Values estimated by a neural network for materials that may not exist

ML-DFT-r2SCAN run on Cr2Pt5Mg intermetallic in No. 55 finished: ħω_p = 3.4 eV
ML-r²SCAN+rVV10 with HSE06 band edges run on P4/nmm HfSiS(001) on Pnma CaTiO3(010) (remark: this method failed a lab check) finished: n-type barrier height = 1.3 eV
ML-DFT-r2SCAN run on Zr4C3O in No. 65, (112) surface finished: electron work function = 2.8 eV
ML-DFT-r2SCAN run on Hf5Nb2W2N9 (hafnium niobium tungsten nitride) in No. 164 finished: predicted bandgap energy = 0.0 eV
ML-DFT-r2SCAN run on Sr3SO6 in No. 14, (110) surface finished: specific surface energy = 0.8 J/m²
ML-r²SCAN+U+rVV10 run on Y2O3(OH)2 in No. 12, (001) surface finished: specific surface energy = 0.4 J/m²
ML-r²SCAN+U run on Na2CrCo2F8 in P21/c (remark: without LO-TO splitting) finished: highest-frequency Γ mode without LO–TO splitting = 538 cm-1
ML-r²SCAN+rVV10 run on SrSn2As2(0001) [R-3m] with an Al(110) [Fm-3m] overlayer (remark: this method failed a lab check) finished: work of separation per unit area = 0.7 J/m²